Surrogate-model predictions

ML-predicted r2SCAN+rVV10 gives an Au (111) coating on ZrSi$_2$ (001) (remark: this method has passed no lab check, and failed one on pairs that react) a work of separation W$_{sep}$ of 2.5 J/m².
ML-predicted r2SCAN+rVV10 predicts that Pnma Ca$_2$Ge (011) on I4/mmm Ba$_2$HfS$_4$ (001) has a work of separation W$_{sep}$ of 0.9 J/m².
ML-predicted r2SCAN+rVV10 gives P3$_1$21 IrGe$_4$ (10$\bar{1}$0) on P6$_3$/mmc Ti (10$\bar{1}$0) a work of separation W$_{sep}$ of 3.9 J/m².
ML-predicted r2SCAN+rVV10 predicts that Im$\bar{3}$m Fe (100) on Fdd2 Y$_3$Ge$_5$ (010) has a work of separation W$_{sep}$ of 3.1 J/m².
ML-predicted r2SCAN+rVV10 predicts that R$\bar{3}$m Bi (0001) on Fd$\bar{3}$m ZnAl$_2$O$_4$ (100) (remark: this method failed a lab check: work of separation) has a work of separation W$_{sep}$ of 0.7 J/m².
ML-predicted r2SCAN+rVV10 gives R$\bar{3}$m RbDyO$_2$ (0001) on Fd$\bar{3}$m ZnRh$_2$O$_4$ (111) a work of separation W$_{sep}$ of 1.3 J/m².
ML-predicted r2SCAN+rVV10 gives I4$_1$/amd Sn (110) on R$\bar{3}$c GaF$_3$ (0001) (remark: this method failed a lab check: work of separation) a work of separation W$_{sep}$ of 1.2 J/m².
ML-predicted r2SCAN+rVV10 predicts that Pm-3m MgPd(110) on P-4m2 HgCdTe2(001) [zincblende (100)] (remark: this method failed a lab check: work of separation) has a work of separation W$_{sep}$ of 1.2 J/m².